Estimates, from a fitted model

# ML-estimated bulk modulus K [GPa]; ML-estimated total thermal conductivity [W/(m K)]; ML-estimated shear modulus [gigapascals]; ML-estimated formation enthalpy [eV per atom]; ML-estimated indentation hardness [GPa]
GaNiO₂: 188 51 76 -1.60 8.0
Sn₀.₉₅Pt₀.₀₅O: 39.5 3.99 27.2 -1.46 3.0
S₀.₉₄O₀.₀₆: 9.4 1.66 5.8 -0.09 0.8
Al₃Pr₅Pt₂ (Cmcm, no. 63): 71 3.85 25.3 -0.83 4.1
Sm₁.₉₂Bi₀.₀₈Ir₂O₇: 199 3.29 73 -2.24 11
HgSe₀.₄₇S₀.₅₃: 55 0.87 15.7 -0.23 0.44
Co₃Ge: 192 25.4 67 -0.13 5.2
Y₀.₇₅Dy₀.₂₅ (P6₃/mmc, no. 194): 40.4 10.4 24.3 -0.08 0.48
Cs₂HgS₂: 15.7 0.63 7.0 -1.01 0.75
PrTa3N3ClO7: 106 2.26 56 -2.39 7.4
NaO₈TbTi₃: 144 1.63 68 -3.31 9
MoC: 351 130 238 -0.19 23
Nb3Al0.0323In0.5067Te4: 73 1.48 34.3 -0.53 3.3
Te₄VYb: 36.1 1.48 15.2 -0.76 1.7
BrFNi: 34.1 4.39 19.6 -1.42 2.0
CdCeF₆: 51 1.95 23.1 -3.35 2.8
LiScSe₂: 47.6 2.61 30.9 -1.80 2.3
Pt0.47Rh0.53 (Fm-3m): 272 107 113 -0.01 0.79
W₀.₉₄P₀.₀₆S₂: 56 70 39.5 -0.84 6.8
AgCl₁₀I₃: 11.4 0.64 5.5 -0.33 0.9
CsNi₃O₄: 62 4.20 28.0 -1.27 6.3
EuB₀.₃₂Pd₂.₇₆Pt₀.₂₄: 134 15.6 43.7 -0.68 3.5
rhodium pernitride: 306 77 187 0.20 25
CCu₂ (R3̄m, no. 166): 145 26.1 58 0.45 6.3